Task: estimate the ML-r²SCAN+rVV10 result for SiO2(100) [P4_12_12] deposited on GeF2(100) (remark: this method failed a lab check).
Answer: W_sep 1.9 J/m²